| formula | space group | functional | conduction band spin splitting parameter αc [eV Å] |
|---|---|---|---|
| Rb2LiSbS4 | Fddd | ML-r2SCAN with spin–orbit coupling | 0.0000 |
| PaYBa2P4 | P2/m | ML-r2SCAN with spin–orbit coupling | 0.0000 |
| InCsFr2H6 | Fm-3m | ML-r2SCAN with spin–orbit coupling | 0.0000 |
| LiThAsO | P1 | ML-r2SCAN with spin–orbit coupling | 0.1543 |
| H6RuC3SN2 | P-1 | ML-r2SCAN with spin–orbit coupling | 0.0000 |
| W2YKO8 | C2/m | ML-r2SCAN with spin–orbit coupling | 0.0000 |
| La2BaS2F4 | I4/mmm | ML-r2SCAN with spin–orbit coupling | 0.0000 |
| Rb2TiI2Br4 | I4/mmm | ML-r2SCAN with spin–orbit coupling | 0.0000 |
| ZnBe2Ca2As2P4 | P2_1/c | ML-r2SCAN with spin–orbit coupling | 0.0000 |
| ZnRbF3 | Cmcm | ML-r2SCAN with spin–orbit coupling | 0.0000 |
| TiZnCs2O4 | P2_1 | ML-r2SCAN with spin–orbit coupling | 0.0594 |
| K4IClO | Pbca | ML-r2SCAN with spin–orbit coupling | 0.0000 |
| KCaF3 | Pm-3m | ML-r2SCAN with spin–orbit coupling | 0.0000 |
| C8H17NO2 | P2_1 | ML-r2SCAN with spin–orbit coupling | 0.0360 |
| C12H10ClFN2O2 | P-1 | ML-r2SCAN with spin–orbit coupling | 0.0000 |
| Zr3NiGeS18 | Cm | ML-r2SCAN with spin–orbit coupling | 0.0690 |
| Ba4GeF4 | Cm | ML-r2SCAN with spin–orbit coupling | 0.1137 |
| C8H9ClO4Se | P-1 | ML-r2SCAN with spin–orbit coupling | 0.0000 |
| Na2InTe4RhO12 | C2 | ML-r2SCAN with spin–orbit coupling | 0.1523 |
| BiAgLa3F13 | P4/mbm | ML-r2SCAN with spin–orbit coupling | 0.0000 |
| InTl2FrF6 | R-3m | ML-r2SCAN with spin–orbit coupling | 0.0000 |
| C7H5N3OSe | P2_1/c | ML-r2SCAN with spin–orbit coupling | 0.0000 |
| ScF3 | P63cm | ML-r2SCAN with spin–orbit coupling | 0.0459 |
| Ti2CaO5 | Cmcm | ML-r2SCAN with spin–orbit coupling | 0.0000 |
| Ga2Fe2Sr5BaO12 | Imm2 | ML-r2SCAN with spin–orbit coupling | 0.0547 |
| C9H11FN2O | P-1 | ML-r2SCAN with spin–orbit coupling | 0.0000 |
| AlHfTaO6 | P-31c | ML-r2SCAN with spin–orbit coupling | 0.0000 |
| ZnH2S2O8 | P2_1/c | ML-r2SCAN with spin–orbit coupling | 0.0000 |
| SrGeSeO6 | P312 | ML-r2SCAN with spin–orbit coupling | 0.0512 |
| K2HgBr2O12Ta2 | Pnnm | ML-r2SCAN with spin–orbit coupling | 0.0000 |
| AgLaO2 | C2/m | ML-r2SCAN with spin–orbit coupling | 0.0000 |
| Tl4Te2I3BrF8 | P21 | ML-r2SCAN with spin–orbit coupling | 0.2529 |